Predictions of a model fitted to DFT for possibly hypothetical materials (not first-principles results)

## Cs4BiSb3 (P21), temperature: 300
ML-r²SCAN results
average lattice thermal conductivity κ$_L$ at 300 K without isotope scattering (Boltzmann transport equation, r2SCAN): 0.244 W/m·K

## GdH$_3$LuO$_3$Sc (Imm2), T = 300 K
ML-r²SCAN results
lattice thermal conductivity κ$_{pure}$ of isotopically pure material: 13.3 W/m·K

## RuZn$_4$Zr (F$\bar{4}$3m), temperature: 300
ML-r²SCAN results
average lattice thermal conductivity κ$_L$ at 300 K without isotope scattering (Boltzmann transport equation, r2SCAN): 6.8 W/m·K

## As$_2$Ba$_6$Cu$_6$Pb$_3$S$_{32}$Sn$_6$Sr$_3$ (R3), temperature: 300
ML-r²SCAN results
average lattice thermal conductivity κ$_L$ at 300 K without isotope scattering (Boltzmann transport equation, r2SCAN): 0.38 W/m·K